Please note that all values here are machine-learned estimates of the indicated method's results, not actual calculations or measurements. Some random noise has been added.

Entry for a vacancy decorated with two Be and two As on adjacent substitutional sites in α-germanium (remark: all defects neutral): estimated HSE total binding energy = 4.31 eV.
The separation energy per unit area (after relaxation, impurity kept on the side that minimizes the energy) obtained with estimated r2SCAN+rVV10 for W(110)/rock salt-type NbC(110) with F at an areal density of 11.8 nm^-2 between film and substrate (remark: this method has passed no lab check, and failed one on pairs that react) is 1.8 J/m^2.
The short answer is that the estimated r²SCAN interfacial segregation energy for substitutional N at the interface of Ge(111) with an overlayer of Os (hcp) (remark: an idealized interface) is -1.8 eV.
For reference, the estimated HSE pair binding energy (neutral defects, positive means attraction) for an O vacancy next to a substitutional Pd impurity at the Zr site in baddeleyite (ZrO<sub>2</sub>) is 4.6 eV.
In estimated r²SCAN, the interfacial segregation energy associated with Te substituting for Ge at the Ge(111) face beneath a layer of Mo (remark: an idealized interface) is -2.32 eV.
We report the estimated r2SCAN+rVV10 relaxed work of separation (cost per unit area of detaching the film, with the impurity on the more favourable face) for the Pd(001)/Sr-terminated orthorhombic perovskite-type SrHfO3(101) interface with 6.0 atoms/nm² of C (remark: this method failed a lab check: a work of adhesion's change between two substrates) as 1.3 J/m^2.
As for the Ru interstitial where ZrSi2 meets Si(110) (remark: an idealized interface), the minimum segregation energy (interface minus semiconductor interior, at the most favourable site) with estimated r²SCAN comes out at -2.2 eV.
The estimated HSE value of the binding energy for neutral pair from neutral constituents (energy released on pairing) for a defect pair of a magnesium dopant on a germanium site and a sulfur dopant on a silicon site in zincblende SiGe (F-43m, no. 216, ordered alloy) is 3.3 eV.
Estimated r²SCAN | the Au(111)/rutile-type RuO2(110) interface after the addition of F at 5.1 atoms per nm² (remark: not checked against measurements) | relaxed interfacial work of separation | 0.65 J/m^2
The value we adopt for the estimated HSE binding energy for neutral defects (positive if bound) of interstitial Mo next to interstitial W in diamond cubic Si (Fd-3m) is 0.9 eV.
In estimated HSE, the binding energy E<sub>b</sub> (neutral pair from neutral constituents, positive means attraction) associated with the (Bi<sub>O</sub> + Pd<sub>i</sub>) complex in anatase TiO<sub>2</sub> (No. 141) is about 2.7 eV.
Estimated binding energy (positive if they attract) (between neutral defects) for the W-Hf pair (W<sub>Ge</sub>–Hf<sub>Ge</sub>) in Ge (estimated HSE): 1.70 eV.
The binding energy of the added interstitial that estimated HSE assigns to one S atom in an interstitial position trapped by a complex of one vacancy and three Mg on adjoining lattice sites in diamond-cubic Ge (Fd-3m) (remark: all defects neutral) is 4.98 eV.
